Estimates for ideal, clean interfaces

Crystal & Method & Remark & W$_{sep}$ [J m⁻²] \\
\hline
cubic Nb$_{3}$Sn(100) on top of tetragonal Hf$_{3}$Ge(100) & surrogate r2SCAN+rVV10 & - & 4.17 \\
hexagonal CdSe(0001)A on top of cubic SrCl$_{2}$(111) & surrogate r2SCAN+rVV10 & - & 0.56 \\
orthorhombic BaPd(010) on top of cubic RbF(100) & surrogate r2SCAN+rVV10 & this method failed a lab check: work of separation & 0.31 \\
Pm-3m AuZn(111) on P6/mmm MgB2(10-11) & surrogate r2SCAN+rVV10 & - & 2.04 \\
tetragonal Pd$_{4}$Se(110) on top of orthorhombic Ni$_{2}$Si(101) & surrogate r2SCAN+rVV10 & - & 3.72 \\
Fm-3m VN(100) on P63mc CdS(10-10) & surrogate r2SCAN+rVV10 & this method failed a lab check: work of separation & 0.65 \\
LaOCl(001) covered by Na(110) & surrogate r2SCAN+rVV10 & this method failed a lab check: a work of adhesion's change between two substrates & 0.3 \\
tetragonal Mo$_{5}$Ge$_{3}$(110) on top of cubic Cr$_{3}$Si(100) & surrogate r2SCAN+rVV10 & - & 3.96 \\
tetragonal Ta$_{3}$B$_{2}$(111) on top of trigonal ZrTe$_{2}$(0001) & surrogate r2SCAN+rVV10 & - & 1.51 \\
Fm-3m NaCl(100) on I-42d CuInSe2(101) & surrogate r2SCAN+rVV10 & - & 0.19 \\
cubic LaMg$_{3}$(110) on top of rhombohedral LaAlO$_{3}$(10$\bar{1}$4) & surrogate r2SCAN+rVV10 & this method failed a lab check: work of separation & 1.76 \\
rhombohedral RbHoS$_{2}$(0001) on top of trigonal CaO$_{2}$H$_{2}$(0001) & surrogate r2SCAN+rVV10 & - & 0.2 \\
cubic Mo(110) on top of cubic Ca(100) & surrogate r2SCAN+rVV10 & - & 2.25 \\
cubic PrMg$_{2}$(111) on top of hexagonal Ru(10$\bar{1}$0) & surrogate r2SCAN+rVV10 & - & 3.88 \\
cubic NiSi$_{2}$(111) on top of monoclinic Hf$_{2}$Te(100) & surrogate r2SCAN+rVV10 & - & 2.03 \\
Fd-3m ZrMo2 (110) on R-3m RbLaS2 (0001) & surrogate r2SCAN+rVV10 & this method failed a lab check: work of separation & 0.41 \\
cubic HoRh(100) on top of tetragonal NaMgAs(101) & surrogate r2SCAN+rVV10 & this method failed a lab check: work of separation & 1.68 \\
orthorhombic ZrPtGe(001) on top of tetragonal W$_{2}$B(001) & surrogate r2SCAN+rVV10 & - & 4.38 \\
Pnnm CrB4(001) on R-3 ZnPtF6(01-12) & surrogate r2SCAN+rVV10 & this method failed a lab check: work of separation & 2.03 \\
tetragonal MoSi$_{2}$(001) on top of hexagonal Ti$_{3}$Al(10$\bar{1}$0) & surrogate r2SCAN+rVV10 & - & 4.23 \\
CuZn(110) on Ti2N(110) (anti-rutile structure) & surrogate r2SCAN+rVV10 & this method has passed no lab check, and failed one on pairs that react & 2.89 \\
hexagonal TiB$_{2}$(0001) on top of hexagonal Re(10$\bar{1}$0) & surrogate r2SCAN+rVV10 & - & 6.05 \\
tetragonal AgInSe$_{2}$(101) on top of cubic ZnTe(110) & surrogate r2SCAN+rVV10 & - & 0.3 \\
cubic Ba$_{3}$SnO(111) on top of cubic Pt(111) & surrogate r2SCAN+rVV10 & - & 3.15 \\